At the ML-r2SCAN level, the (001) surface of La2Pd(PO4)2 in C2/m (from the bulk band edges) shows an ionisation energy of 5.8 eV.
At the ML-HSE06 level, the (010) surface of Y4GaN5 in Cmcm (from the bulk band edges) shows an ionisation energy of 3.9 eV.
At the ML-HSE06 level, a (103)-oriented surface of tetragonal GdBi2O4Br in P4/mmm, no. 123 (from the bulk band edges) shows an ionisation energy of 6.3 eV.
At the ML-r2SCAN level, a (10-2)-oriented surface of monoclinic K2Nb3SbO11 in C2/c, no. 15 (from the bulk band edges) shows an ionisation energy of 7.0 eV.
According to ML-HSE06, a (10-14)-oriented surface of hexagonal LaGdAu2O4 in P6_3/mmc, no. 194 (from the bulk band edges) has an ionisation energy of 5.6 eV.
At the ML-HSE06 level, a (100)-oriented surface of tetragonal MgGeN2 in I-42d, no. 122 (from the bulk band edges) shows an ionisation energy of 6.7 eV.
At the ML-r2SCAN level, a (111)-oriented surface of monoclinic Na4Li2Cu2SiO6 in C2/m, no. 12 (from the bulk band edges) shows an ionisation energy of 3.2 eV.
At the ML-r2SCAN level, a (100)-oriented surface of orthorhombic Bi2H7C8O5 in Pccn, no. 56 (from the bulk band edges) shows an ionisation energy of 5.9 eV.
At the ML-HSE06 level, a (010)-oriented surface of monoclinic AgCuTiTe3 in C2/m, no. 12 (from the bulk band edges) shows an ionisation energy of 5.2 eV.
According to ML-r2SCAN, a (101)-oriented surface of monoclinic Cu2SnS3 in C2/c, no. 15 (from the bulk band edges) has an ionisation energy of 5.2 eV.
According to ML-HSE06, a (201)-oriented surface of orthorhombic YBSiO5 in Pbam, no. 55 (from the bulk band edges) has an ionisation energy of 8.1 eV.
According to ML-HSE06, a (010)-oriented surface of monoclinic YAl3P4 in Cm, no. 8 (from the bulk band edges) has an ionisation energy of 5.1 eV.
According to ML-r²SCAN+rVV10, a (011)-oriented surface of triclinic Sr4ZrN4 in P-1, no. 2 (from the bulk band edges) has an ionisation energy of 2.1 eV.
According to ML-r2SCAN, the (010) surface of CoInScO4 in Cmcm (from the bulk band edges) has an ionisation energy of 6.5 eV.
According to ML-HSE06, a (100)-oriented surface of simmonsite (Na2LiAlF6) (from the bulk band edges) has an ionisation energy of 10.2 eV.
At the ML-HSE06 level, the (10-14) surface of AgGaO2 in R-3m (from the bulk band edges) shows an ionisation energy of 5.9 eV.
According to ML-HSE06, a (10-12)-oriented surface of trigonal Ga2Mo4O9 in P-3c1, no. 165 (from the bulk band edges) has an ionisation energy of 5.7 eV.
According to ML-r2SCAN, a (001)-oriented surface of monoclinic Y2SiO5 in C2/c, no. 15 (from the bulk band edges) has an ionisation energy of 5.9 eV.
At the ML-HSE06 level, a (110)-oriented surface of cubic DyGaO3 in Pm-3m, no. 221 (from the bulk band edges) (remark: 4f levels left out) shows an ionisation energy of 7.4 eV.
According to ML-HSE06, the (110) surface of Al2AsP in I-42d (from the bulk band edges) has an ionisation energy of 6.0 eV.
According to ML-r²SCAN+rVV10, a (0001)-oriented surface of trigonal Sr2MgH6 in P-3, no. 147 (from the bulk band edges) has an ionisation energy of 4.0 eV.
At the ML-HSE06 level, the (101) surface of AgZn2FeO4 in I-42m (from the bulk band edges) shows an ionisation energy of 6.4 eV.
According to ML-r²SCAN+rVV10, a (130)-oriented surface of orthorhombic ordered Rb0.5Na0.5F in Cmcm, no. 63 (from the bulk band edges) has an ionisation energy of 6.2 eV.
At the ML-r2SCAN level, a (10-14)-oriented surface of rhombohedral Ra7Y14Mo4O39 in R-3m, no. 166 (from the bulk band edges) shows an ionisation energy of 3.3 eV.